Surrogate-model predictions

{"compound": "wurtzite AlN", "space_group": "P63mc", "system": "Ga on Al's site next to Sn on Al's site", "method": "surrogate HSE06", "remark": "shallow levels aren't counted", "location of ε(+1/-1) above the valence band edge [eV]": 4.49}
{"compound": "cubic GaP", "system": "vacancy of Ga next to interstitial Na", "method": "estimated HSE06", "complex binding energy with E_F at the valence band's top [eV]": 0.37}
{"compound": "rutile SnO2", "system": "Br(i) in charge state +1", "method": "ML-r2SCAN", "kinetic barrier to long-range diffusion [eV]": 0.54}
{"compound": "4H-SiC", "system": "boron in place of one carbon atom next to strontium replacing a silicon atom", "method": "ML-predicted HSE06", "stabilization energy of the pair in B_C(0) + Sr_Si(0) → B_C–Sr_Si(0) [eV]": 1.93}
{"compound": "baddeleyite-type HfO2", "system": "Si on Hf's site next to interstitial C", "method": "surrogate HSE06", "remark": "shallow levels aren't counted", "+4/+2 charge-state transition energy above the VBM [eV]": 2.6}
{"compound": "BN", "space_group": "F-43m", "system": "Lu migration by the interstitial mechanism, zinc-blende, charge +1", "method": "ML-predicted r2SCAN", "diffusion barrier [eV]": 1.97}
{"compound": "α-Al2O3", "system": "lithium substituting for aluminum next to rhenium on the aluminum site", "method": "ML-predicted HSE06", "remark": "shallow levels aren't counted", "thermodynamic 0/-1 level above the valence band [eV]": 3.84}
{"compound": "CuAu-type InGaAs2", "system": "W atom occupying a Ga site paired with Zr substituting for In, an ordered alloy", "method": "surrogate HSE06", "E_B (neutral) [eV]": -0.2}
{"compound": "cuprite (Cu2O)", "system": "Ge on Cu's site next to Zn on Cu's site", "method": "ML-predicted HSE06", "Fermi-level-dependent binding energy at the conduction band's bottom [eV]": 0.29}
{"compound": "alpha-quartz silicon dioxide", "space_group": "P3₂21, no. 154", "system": "interstitial vanadium atom paired with Ca at the Si position", "method": "ML-predicted hybrid DFT (HSE06)", "pairing energy (isolated defects minus complex) for Ca_Si′′ + vanadiumᵢ•• → (Ca_Si–vanadiumᵢ)× [eV]": 3.78}
{"compound": "wurtzite GaN", "space_group": "P63mc", "system": "complex of substitutional Nb on the Ga sublattice and a N vacancy", "method": "estimated HSE06", "energy gain upon Nb_Ga(+1) + v_N(+1) → Nb_Ga–v_N(+2) [eV]": 0.04}
{"compound": "α-quartz GeO2", "system": "Ca_Ge-Ga_Ge complex", "method": "ML-HSE06", "complex binding energy, Ca_Ge(0) + Ga_Ge(-1) → Ca_Ge–Ga_Ge(-1) [eV]": 0.92}
{"compound": "hexagonal La2O3", "system": "In on La's site next to Ta on La's site", "method": "ML-HSE06", "defect-pair binding energy for In_La(0) + Ta_La(+2) → In_La–Ta_La(+2) [eV]": 0.38}
{"compound": "HfZrO4", "space_group": "Pc", "system": "F on O's site next to interstitial N, an ordered alloy", "method": "surrogate HSE06", "reaction energy gain for F_O(0) + N_i(-1) → F_O–N_i(-1) [eV]": 0.71}
{"compound": "rhombohedral LaAlO3", "system": "H(i)(-1)", "method": "ML-estimated r2SCAN", "long-range migration barrier [eV]": 0.92}
{"compound": "Ge", "system": "diffusing Nb interstitials in charge state 0, diamond-cubic", "method": "estimated r2SCAN", "migration energy [eV]": 1.6}
{"compound": "wurtzite ZnO", "space_group": "P63mc", "system": "C-on-O substitution adjacent to Ag substituting for Zn", "method": "ML-estimated HSE06", "remark": "shallow levels aren't counted", "+3/+1 level below the conduction band minimum [eV]": 1.3}
{"compound": "C", "space_group": "Fd-3m", "system": "As_C-Na_i pair", "method": "surrogate HSE06", "remark": "shallow levels aren't counted", "E(0/-1) − E_VBM [eV]": 5.01}
{"compound": "bulk 2H-WS2", "system": "Na occupying one W site directly beside Li on the W sublattice", "method": "ML-predicted HSE06", "binding energy (positive if they attract) (Fermi level at the conduction band's bottom) [eV]": -1.15}
{"compound": "BeO", "system": "S(O) diffusing via V(O) carrying total charge 0, wurtzite", "method": "ML-r2SCAN", "migration enthalpy [eV]": 5.19}
{"compound": "ZnTe", "space_group": "F-43m", "system": "interstitial iron diffusion, zinc-blende, charge +3", "method": "ML-estimated HSE06", "rate-limiting migration barrier [eV]": 0.78}
{"compound": "LiTaO3", "system": "Ca_i, q = +2, rhombohedral", "method": "estimated r2SCAN", "rate-limiting migration barrier [eV]": 2}
{"compound": "diamond cubic Si", "space_group": "Fd-3m", "system": "single Be atom replacing Si directly beside Na at an interstitial site", "method": "surrogate HSE06", "charge-neutral pair binding energy [eV]": 2.1}
{"compound": "zinc-blende AlAs", "system": "complex of the Al vacancy and a H atom at an interstitial site", "method": "estimated HSE06", "remark": "shallow levels aren't counted", "ε(+1/0) − E_V [eV]": 0.21}